Estimated by a model fitted to DFT

Compound & Method & Remark & Work of separation [J/m²] \\
\hline
film of fcc Ni(111) on cubic Ag2O(100) & ML-predicted r2SCAN+rVV10 & this method failed a lab check: work of separation & 3.3 \\
film of cubic CaSe(100) on cubic BaSnO3(110) & ML-predicted r2SCAN+rVV10 & - & 0.85 \\
Cmcm ScSi(001) on I4/mmm Bi2O2Se(101) & ML-predicted r2SCAN+rVV10 & this method failed a lab check: work of separation & 1.27 \\
Rh(001) coating on TaN-terminated ε-Fe2N-type Ta2N(11−21) & ML-predicted r2SCAN+rVV10 & this method has passed no lab check, and failed one on pairs that react & 5.67 \\
film of orthorhombic ZrPtGe(001) on tetragonal Bi2O2Te(101) & ML-predicted r2SCAN+rVV10 & this method failed a lab check: work of separation & 1.63 \\
film of cubic ScAl3(111) on tetragonal Ba2CaWO6(101) & ML-predicted r2SCAN+rVV10 & this method failed a lab check: work of separation & 1.5 \\
Pm-3m ZrIr3(110) on Pm-3m BaSnO3(100) & ML-predicted r2SCAN+rVV10 & this method failed a lab check: work of separation & 2.61 \\
P63/mmc Ti2GaN(0001) on I4/mmm RbAgO(101) & ML-predicted r2SCAN+rVV10 & this method failed a lab check: work of separation & 2.99 \\
film of hexagonal WC(10-10) on rutile CoF2(110) & ML-predicted r2SCAN+rVV10 & this method failed a lab check: work of separation & 0.88 \\
film of hexagonal Tm(10-10) on rhombohedral B6As(01-12) & ML-predicted r2SCAN+rVV10 & this method failed a lab check: work of separation & 3.62 \\
film of tetragonal CoPt(101) on hexagonal Hf(0001) & ML-predicted r2SCAN+rVV10 & - & 5.07 \\
P-6m2 TaN(11-20) on Fm-3m DyH2(110) & ML-predicted r2SCAN+rVV10 & - & 2.8 \\